an ML model of a learned potential gives a-As–Te–S (13 at.% As, 73 at.% Te and 14 at.% S) a mass per unit volume of 5.4 g/cm^3. ML-HSEsol predicts that tetragonal Ga5Sc3As8 (space group P-4) (remark: without LO-TO splitting) has a maximum zone-center phonon frequency (no LO-TO splitting) of 297 cm-1. ML-r2SCAN+rVV10 predicts that nickel diantimonide (010) (Pnnm) on top of alumina(0001) (R-3c), fit 2 (remark: this method failed a lab check) has an ideal work of separation of 0.6 J m⁻². ML-r2SCAN meta-GGA predicts that monoclinic ScC3Bi4(20-1) surface (space group C2/m) has a vacuum work function of 3.8 eV. ML-r2SCAN meta-GGA gives F in the Au matrix (T = 500 K) a free energy of grain boundary segregation of -0.5 eV. ML-r2SCAN meta-GGA gives the interchange of one Co atom and one Ge atom in cubic cobalt monogermanide (space group Pm-3m) (charge: 0) a formation energy of a pair of neighbouring anti-site defects of 1.9 eV. ML-HSEsol gives monoclinic MgIn4Se7 (space group C2) a low-frequency dielectric constant of 10. ML-r2SCAN+rVV10 gives amorphous Zn65Ga20La15 oxide (remark: a learned potential made the glass) a formation energy of -2.0 eV per atom.